Approximate values: calculated results with some random noise added.

Going by approximate r²SCAN, the segregation energy (from the interior of Si) for Ge on (001) Si with Sb substitution for either Ge or Si at the interface (at a coverage of 0.84 × 10¹⁴ atoms cm⁻²) should be 0.07 eV.
The approximate r²SCAN functional places the unrelaxed work of separation for ZrO2 covered by crystalline NbTaC2 (remark: a learned potential made the glass) at 1.60 J/m².
With the approximate r2SCAN+rVV10 functional, the work of separation for P63/mmc PtSn(10-10) on Im-3m Ta(110) works out to 3.10 J/m².
Approximate PBE0 transition level above valence band (-2/-3) for the vacancy-vacancy pair (V_O–V_Sc) in C-type scandium oxide: 6.11 eV.
Q: What is the approximate r²SCAN metastable transition level above valence band (0/-1) for Lu on Hf's site next to interstitial Cu in monoclinic HfO2 (P21/c)? A: about 4.1 eV.
Here the lowest energy found relative to the nearest pair (charge -3, 4.37 Å apart) for the Ca-Li pair (Ca_Al–Li_Al) in w-aluminum nitride is given by approximate r²SCAN as about -0.26 eV.
We report the approximate PBE0 transition level above valence band (-2/-3) for the Ga-vacancy pair (Ga_Al–V_Al) in corundum (alumina) (remark: Ga_Al–v_Al can rearrange into a lower defect) as 2.8 eV.
Here the binding energy (positive if they attract) (Ca_Hf(-2) + Si_Hf(0) → Ca_Hf–Si_Hf(-2)) for the Ca-Si pair (Ca_Hf–Si_Hf) in monoclinic hafnium oxide is given by approximate HSE06 as about 1.03 eV.
With the approximate r²SCAN functional, the activation energy of diffusion for Re migration by the vacancy mechanism in Cu (Fm-3m, fcc, on Cu's site, paired with a vacancy of Cu) (remark: The lowest form has the vacancy as far from the guest as the definition allows, so they may repel, and be kept together only by the definition) works out to about 2.48 eV.
For a system consisting of Pnma Li3PO4(101) on I41/amd NbBO4(100), the approximate r2SCAN+rVV10 with HSE06 band edges valence offset (film less substrate) is about -0.20 eV.
For the transition level above valence band (0/-2) for N on O's site next to N on O's site in α-quartz GeO2 (P3121), the approximate PBE0 value is 4.40 eV.
In this work, the binding energy (positive if they attract) (Fermi level at the valence band's top) for the N-H pair (N_O–H_i) in zircon-type hafnium silicate (remark: N_O–H_i(+6) may not be converged; the host may rearrange around N_O–H_i(+6); N_O(+5) may not be converged; the host may rearrange around N_O(+5)) at the approximate HSE06 level is -0.9 eV.
For the vacancy-vacancy pair (V_Al–V_O) in rhombohedral lanthanum aluminate (R-3c), the binding energy (positive if they attract) (between neutral defects) at the approximate HSE06 level of theory is about 6.82 eV.
